## C28H26N4LaO10 (P-1, no. 2)
ML-r2SCAN+rVV10 shifted to the HSE06 gap results
estimated onset energy in excess of the band gap E_g: 0.041 eV

## S4Co2Al5 (P2/m, no. 10)
ML-r²SCAN results
lowest plasma frequency ω_p: 0.59 eV

## K3La2AcSe6 (C2/m, no. 12)
ML-r2SCAN+rVV10 results
energy separation to the next conduction band: 0.21 eV

## Ru5RhAl6 (R3m, no. 160)
ML-r²SCAN results
second-order elastic constant C12: 146 GPa

## Rb3GaO3 (C2/m)
ML-r²SCAN results
maximum polar-mode LO frequency ω_LO: 644 1/cm

## TlKFe2Br8 (C2/m)
ML-r2SCAN+U+rVV10 results
m*_DOS (electrons): 17.0 m₀

## Y4P3O4 (Cm, no. 8)
ML-r²SCAN results
bulk modulus: 94 GPa

## Ba9Sc2Al6O15F12 (P2_1, no. 4)
ML-r²SCAN results
vibrational free energy at 100 K: 55.5 meV/atom

## LiCoTe2 (P-421m)
ML-r2SCAN+rVV10 and r2SCAN results
second-order elastic constant C12: 26 GPa

## Fm-3m CaF2(110) on C2221 Y3TaO7(110), fit 2
ML-r2SCAN+rVV10 results
shortest film–substrate distance: 2.15 Å

## PbHfS2 (P63/mmc)
ML-r²SCAN results
second-order elastic constant C13: 32 GPa

## MgZnHg2Te4 (P2_1, no. 4)
ML-r2SCAN and r2SCAN+rVV10 results
RI: 2.96

## HfV4O12 (C2, no. 5)
ML-r²SCAN results
piezoelectric stress coefficient e_33 maximized over crystal orientation: 0.30 C/m²

## V2As2O7 (C2/m, no. 12)
ML-r2SCAN+U results
second-order elastic constant C11: 170 GPa

## Ti4Co7Ge (P-3m1, no. 164)
ML-r²SCAN results
reflectance trough wavelength: 512 nm

## Ti3AuAl2 (P4/mmm, no. 123)
ML-r²SCAN results
imaginary dielectric function ε_2 (interband only) at 0.5 eV: 51